- AgBiSnS3 (P3m1), Sb replacing Sn (SbSn), in the growth that favours it most: ML-r²SCAN+rVV10 with HSE06 band edges (remark: further charges may be stable) formation energy with the Fermi level at midgap 0.26 eV
- Sr2LaTlS5 (Cmc21), antisite La on the Tl sublattice (LaTl), in the growth that favours it most: ML-r²SCAN with HSE06 band edges (remark: further charges may be stable) formation energy with the Fermi level at midgap 0.57 eV
- Ca3AsCl3 (Pm-3m), Te replacing Cl (TeCl), in the growth that favours it most: ML-r²SCAN+rVV10 with HSE06 band edges (remark: further charges may be stable) formation energy with the Fermi level at midgap 0.76 eV
- YF3 (Pnma), O replacing F (OF), in the growth that favours it most: ML-r²SCAN with HSE06 band edges (remark: further charges may be stable) formation energy with the Fermi level at midgap 0.76 eV
- LiSbS2 (C2/c), Li vacancy (VLi), in the growth that favours it most: ML-r²SCAN with HSE06 band edges (remark: further charges may be stable) formation energy with the Fermi level at midgap -0.22 eV
- V2O5 (C2/m), Si replacing vanadium (Si_V): an ML model of the study of a defect (r²SCAN+rVV10, against HSE06's band edges) (remark: further charges may be stable) E_form (mid-gap Fermi level, growth conditions favoring the defect) 2.45 eV
- Cd4ZnS5 (I-4), interstitial Zn (Zn_i), in the growth that favours it most: ML-r²SCAN with HSE06 band edges (remark: further charges may be stable) formation energy with the Fermi level at midgap 0.84 eV
- Sr3Ti2O7 (I4/mmm), Rh replacing O (RhO): an ML model of the study of a defect (r²SCAN, against HSE06's band edges) (remark: further charges may be stable) E_form (mid-gap Fermi level, growth conditions favoring the defect) 1.57 eV
- Na4CdSi2HgSe8 (F222), Si vacancy (VSi), in the growth that favours it most: ML-r²SCAN with HSE06 band edges (remark: further charges may be stable) formation energy with the Fermi level at midgap 1.70 eV
- Ba3Sn2O7 (Fmm2), interstitial Ba (Ba_i), in the growth that favours it most: ML-r²SCAN with HSE06 band edges (remark: further charges may be stable) formation energy with the Fermi level at midgap 3.52 eV
- Sr2SnO4 (Cmce), N replacing O (NO), in the growth that favours it most: ML-r²SCAN with HSE06 band edges (remark: further charges may be stable) formation energy with the Fermi level at midgap 2.57 eV
- NdTm3S6 (P21/m), Au in an interstitial position (Au_i): an ML model of the study of a defect (r²SCAN, against HSE06's band edges) (remark: further charges may be stable) E_form (mid-gap Fermi level, growth conditions favoring the defect) 1.22 eV